the SrZr3N3S2F(1 0 2) surface (space group Amm2, No. 38) (from the bulk band edges) was studied in ML-r2SCAN, where its ionization potential (IP) equals 4.98 eV.
the alpha-ZnAl2S4(1 0 0) surface (from the bulk band edges) was studied in ML-HSE06, where its ionization potential (IP) equals 7.07 eV.
The (110) surface of SrO (space group Fm-3m) (from the bulk band edges) was studied in ML-r2SCAN, where its ionization potential (IP) equals 3.98 eV.
Within ML-HSE06, the InGa3S6(-1 1 2) surface (space group P-1, No. 2) (from the bulk band edges) is found to have an ionization potential (IP) of 7.06 eV.
the K2Se(1 1 1) surface (space group Fm-3m, No. 225) (from the bulk band edges) was studied in ML-r2SCAN+rVV10, where its ionization potential (IP) equals 3.48 eV.
Within ML-r2SCAN+rVV10, the Ga(HF2)F2(0 1 0) surface (space group Immm, No. 71) (from the bulk band edges) is found to have an ionization potential (IP) of 10.78 eV.
the NaDyO2(1 0 1) surface (space group I41/amd, No. 141) (from the bulk band edges) was studied in ML-HSE06 (remark: 4f levels left out), where its ionization potential (IP) equals 5.79 eV.
Within ML-r2SCAN, the HfZrRuPtSb2(0 0 1) surface (space group Pmm2, No. 25) (from the bulk band edges) is found to have an ionization potential (IP) of 4.27 eV.
The (0001) surface of Na2MgZnP2 (space group P-6m2) (from the bulk band edges) was studied in ML-HSE06, where its ionization potential (IP) equals 2.32 eV.
The (001) surface of HgGeN2 (space group I-42d) (from the bulk band edges) was studied in ML-r2SCAN, where its ionization potential (IP) equals 6.03 eV.
the SrCaSbF(1 0 0) surface (space group P4/nmm, No. 129) (from the bulk band edges) was studied in ML-HSE06, where its ionization potential (IP) equals 3.44 eV.
The (010) surface of LiMnPO4 (space group Cmcm) (from the bulk band edges) was studied in ML-r2SCAN+U, where its ionization potential (IP) equals 7.19 eV.
Within ML-r2SCAN, the KNaTa2O6(11-20) surface (space group R3m, No. 160) (from the bulk band edges) is found to have an ionization potential (IP) of 6.92 eV.
the Sr4GaNbO8(1 0 -1) surface (space group P21/c, No. 14) (from the bulk band edges) was studied in ML-HSE06, where its ionization potential (IP) equals 5.53 eV.
Within ML-r2SCAN, the AgRhO2(01-15) surface (space group R-3m, No. 166) (from the bulk band edges) is found to have an ionization potential (IP) of 5.21 eV.
the Mg2Sn2As3P(1 0 0) surface (space group C2, No. 5) (from the bulk band edges) was studied in ML-HSE06, where its ionization potential (IP) equals 5.64 eV.